the Ge0.875Sn0.125/Si0.0625Ge0.9375 interface grown on GaP(110) was studied in ML-HSE06 + spin-orbit coupling (remark: this method failed a lab check), where its electron barrier from the first layer into the second equals 0.30 eV. the In0.0625Ga0.9375As0.625Sb0.375/In0.5625Al0.4375P interface grown on GaAs(001) was studied in ML-HSE06 + spin-orbit coupling (remark: this method failed a lab check), where its electron barrier from the first layer into the second equals 0.14 eV. the Al0.3125Ga0.6875As/In0.875Ga0.125P interface grown on GaAs(001) was studied in ML-HSE06 + spin-orbit coupling (remark: this method failed a lab check), where its electron barrier from the first layer into the second equals -0.38 eV. the GaN/Mg0.1875Cd0.1875Zn0.625O interface grown on ZnO(10−10) was studied in ML-HSE06 + spin-orbit coupling (remark: this method failed a lab check), where its electron barrier from the first layer into the second equals -0.48 eV.